* rubidium sodium telluride Rb$_3$NaTe$_2$ (Ibam): ML-HSE06 electronic permittivity 3.53
* La3InS6 (P21212): ML-HSEsol electronic permittivity 6.71
* Ti2Cr2O7 (C2/c): ML-HSE06 electronic permittivity 4.67
* potassium bismuth sulfide (Fd$\bar{3}$m): ML-HSEsol electronic permittivity 7.09
* Pb$_4$MgSeS$_4$ (I4/m): ML-HSE06 electronic permittivity 10.8
* Mg2Cd3Si3Ag10Sn2Te20 (P-1): ML-r2SCAN electronic permittivity 9.6
* strontium lead zirconium oxide SrPbZr$_2$O$_6$ (P$\bar{1}$): ML-r2SCAN electronic permittivity by r2SCAN 4.81
* Y$_2$Te$_2$S (Pnma): ML-HSE06 electronic permittivity 8.7
* InBi(PO4)2 (C2/m): ML-r2SCAN electronic permittivity by r2SCAN 3.45
* lead arsenide PbAs$_7$ (P2$_1$/c): ML-r2SCAN electronic permittivity by r2SCAN 13.8
* SrSe(CdN$_2$)$_2$ (Pbca): ML-HSE06 electronic permittivity 5.15
* lithium silver phosphide Li$_2$AgP (Cmcm): ML-r2SCAN and r2SCAN+rVV10 electronic permittivity 10.4
* NaLaO2 (R-3m): ML-r2SCAN electronic permittivity 3.54
* Cd$_3$TeSe$_2$ (P$\bar{1}$): ML-r2SCAN electronic permittivity by r2SCAN 6.94
* CaP$_4$Sr (Pc): ML-r2SCAN electronic permittivity by r2SCAN 8.7
* Mg$_2$Ge$_3$O$_8$ (C2/m): ML-r2SCAN electronic permittivity by r2SCAN 3.30
* titanium tin oxide Ti$_6$Sn$_7$O$_{26}$ (C2/c): ML-HSE06, on the structure from r2SCAN electronic permittivity in HSE06 4.68
* KNa$_2$SrSn$_2$P$_3$ (R3m): ML-r2SCAN and r2SCAN+rVV10 electronic permittivity 8.1
* barium zinc tin oxide Ba$_8$ZnSn$_7$O$_{16}$ (Cm): ML-r2SCAN and HSE06 electronic permittivity 4.81
* RbSr$_2$HfO$_4$F (I4/mcm): ML-r2SCAN electronic permittivity 3.11
* Ba$_3$(BO$_3$)P (P6$_3$/mmc): ML-r2SCAN electronic permittivity 4.77
* Mg2MnCd3S6 (C2/m): ML-HSE06 electronic permittivity 6.40
* Li4HfPa2O9 (R-3m): ML-r2SCAN electronic permittivity 3.93
* vanadium molybdenum oxide V$_2$MoO$_5$ (P$\bar{1}$): ML-HSE06 electronic permittivity 6.95
* BaVO$_3$Cl (Pnma): ML-HSE06 electronic permittivity 3.68
* Ra4Sr2ScIn2Au3O12 (P21): ML-HSE06 electronic permittivity 4.21
* CdAl$_4$As$_4$Se (I$\bar{4}$): ML-r2SCAN electronic permittivity by r2SCAN 8.2
* rhodium phosphide RhP$_5$ (P2$_1$/m): ML-r2SCAN electronic permittivity 17.8
* Rb$_3$P$_6$N$_{11}$ (P4bm): ML-r2SCAN electronic permittivity by r2SCAN 3.69
* thallium bismuth tin sulfide TlBiSnS$_3$ (P2$_1$/m): ML-HSE06 electronic permittivity 11.5
* Sb$_6$O$_7$(SO$_4$)$_2$ (Ccc2): ML-r2SCAN electronic permittivity 4.01
* K6SeS2O12 (P21/c): ML-r2SCAN electronic permittivity 2.31